Within ML-r2SCAN, Sc₆Ni₂Al (space group No. 71) is found to have a lead of parallel spins over the best other order of 3 meV per magnetic atom.
the interface of In₀.₁₂₅Al₀.₈₁₂₅Ga₀.₀₆₂₅As with GaP₀.₁₈₇₅As₀.₈₁₂₅, coherently strained to (001)-oriented GaAs was studied in ML-HSE06 with spin–orbit coupling, where its predicted second layer's gap equals 1.45 eV.